Estimates, from a fitted model

For each compound: ML-estimated band gap energy [eV]; ML-estimated formation enthalpy [eV/atom]; ML-estimated average volume per atom [Å³/atom]
Cs2AgTb0.34Sb0.66Cl6 (Fm-3m): 2.98, -1.69, 31.0
SnTl2GeS4: 2.01, -0.44, 26.2
BaLaCuS3: 2.38, -1.97, 24.5
Ru0.2Os0.8Te2 (Pa-3): 0.28, -0.27, 21.8
SnTeS: 0.92, -0.34, 28.0
Y4ScGaS9: 2.33, -2.08, 21.7
Mg3Se2MoBr10: 2.02, -1.15, 29.4
CsCeS1.5O0.5: 2.50, -2.39, 29.9
Rb0.6K1.4ZrSi3S9: 2.87, -1.26, 24.8
PdCl4: 1.42, -0.41, 24.2
MgCr2O3.95Cu0.05: 3.06, -2.62, 10.34
Rb0.2Cs0.8PbF3 (Pnma): 4.43, -2.58, 21.8
Sc0.8Y0.2H3NCl3: 4.94, -1.42, 17.42
CsYS2: 3.89, -2.17, 28.8
Cu(FeN3)2: 1.24, 0.27, 9.67
Hf0.9Ti0.1SiO4: 5.42, -3.49, 10.75
ZnBi2Se4: 0.79, -0.45, 27.1
ZnSc2S1.8Se2.2: 1.63, -1.71, 22.3
K3La0.98Ce0.02Ta2O8: 4.71, -2.99, 16.28
InSb0.78P0.22: 0.25, -0.18, 32.0
Al0.95In0.05N: 5.43, -1.55, 10.68
CuGa0.7In0.3Se2: 1.40, -0.55, 22.5
Ag2ZrTeO6: 2.60, -1.67, 12.46
La2CaIr5O14: 0.35, -1.79, 12.50